Learned estimates of DFT results for real and hypothetical materials (not first-principles results).

ML-r²SCAN gives AgMgNO4 in I-4 (at 300 K) an isotopically pure lattice thermal conductivity of 1.2 W/m-K.
ML-r2SCAN+rVV10 predicts that amorphous 68.9SiO₂·13Ga₂O₃·10.2TiO₂·7.9MgO (remark: a learned potential made the glass) has a Young's modulus of elasticity of 70 GPa.
ML-r2SCAN+D4 predicts that Ti₇ZrS₄O₂₆ in P1̄ has a K0 of 93 GPa.
ML-r²SCAN gives a Tl₃Mo gate electrode on amorphous zirconia (remark: a learned potential made the glass) an unrelaxed Wad of 0.4 J/m2.
ML-r²SCAN predicts that Na2Ge3O7 in R3m has a conduction-band effective mass of 0.3 m_0.
ML-HSE gives the (010) face of HgRb₂Se₂ in C2/m (from the bulk band edges) an ionization potential (IP) of 4.7 eV.
an ML model of the study of adsorption in HSE06+D4 (starting from r2SCAN's structures) gives the (111) face of ScPtY in Pnma an E_ads of H₂O (HSE06+D4) of -1.2 eV.
ML-r²SCAN gives the interchange of one Ti atom and one Mo atom in MoVTi₂ in F4̄3m (charge: 0) a site-exchange energy for two neighboring atoms of -0.2 eV.